Estimates, from a fitted model

# ML-estimated temperature of fusion [kelvin]; ML-estimated modulus of compression [GPa]; ML-estimated enthalpy of formation [eV/atom]; ML-estimated volume per atom [Å^3]; ML-estimated Debye characteristic temperature [kelvins]
CsLuF₄ | 1238, 43.1, -3.94, 18.31, 233
TaAu₆ | 1328, 177, -0.03, 16.80, 176
BiSe2 | 925, 34.5, -0.26, 27.4, 150
GaOF | 1690, 128, -2.61, 10.78, 527
Ga₂Cl₃ | 414, 12.3, -1.20, 27.6, 159
CsY₃F₁₀ | 1364, 72, -4.26, 14.75, 355
TbFeB₂ | 1945, 160, -0.55, 11.89, 502
cubic SrPb₂F₆ (Fm-3m) | 1203, 60, -2.94, 16.91, 252